## CuAu(101) bonded to Li$_2$SiO$_3$(100) (lithium metasilicate type)
ML-r²SCAN+rVV10 with HSE06 band edges results
electron barrier: 3.9 eV

## CuZn(110) bonded to LaScO$_3$(010) (orthorhombic perovskite type)
ML-r²SCAN+rVV10 with HSE06 band edges results
electron barrier: 3.0 eV